Approximate values from a learned model for known or invented materials

ML-r2SCANh run on Co₅ZrO₁₀B₂ (Pnma) finished: predicted band gap with spin-orbit coupling = 2.80 eV
ML-r2SCAN run on TiZrCa₂O₆ (P2₁/c), at 300 kelvin finished: lattice thermal diffusivity = 1.57 mm²/s
ML-r2SCAN run on MgRh₃ (Pmmn) finished: sunlight absorbed by an opaque piece = 29.6 %
ML-r2SCAN+rVV10 run on P63/mmc TlInS2(0001) on P6/mmm LaZn5(11-21) finished: shortest distance across = 2.52 Å
ML-r2SCAN run on Sr₂AuSi₄Al₃ (P-4m2) finished: volume = 20.6 Å³/atom
ML-r2SCAN with spin–orbit coupling run on C₁₃H₁₃F₃Ag₂O₄S (P-1) finished: conduction spin splitting coefficient α = 0.0000 eV Å
ML-r2SCAN+rVV10 shifted to the HSE06 gap run on ScAgLi₂Br₆ (P-1) finished: onset of direct absorption at 10 per μm = 4.26 eV
ML-r2SCAN run on Ni₈Mg₃U (R3m) finished: reflectance (450 nm) = 54.0 %
ML-r2SCAN run on Pt₂Ni₃Sc₄ (C2/m) finished: formation energy with spin-orbit coupling = -0.75 eV/atom
ML-r2SCAN+rVV10 and r2SCAN run on Ti₂MgCa₂Ba₃Sb₂O₇ (P1) finished: hole polaron binding = 81 meV
ML-r2SCAN run on Pd₄Co₂VHf (Fm-3m) finished: cohesive energy = 4.92 eV/atom
ML-r2SCAN run on Ir₂RuW (P4/mmm) finished: interband ε2 (5 eV) = 12.4
ML-r2SCAN run on HfAl₂O₅ (Cmc2₁) finished: predicted least direct gap = 5.75 eV
ML-r2SCAN run on CsMoHV₂O₉ (P2₁/c) finished: volume = 16.3 Å³/atom
ML-r2SCAN shifted to the HSE06 gap run on YTaO4 (I41/a) finished: efficiency of an ideal solar cell 0.5 μm thick by direct absorption = 0.1 %
ML-r2SCAN run on La₃Si₅ (Pmm2) finished: interband ε2 (1.5 eV) = 22.9